{"formula": "Cu2Cd(GaO3)2", "sg": "I-42m", "xc": "ML-r2SCAN+U", "lead of parallel spins over the best other order [meV per magnetic atom]": -11}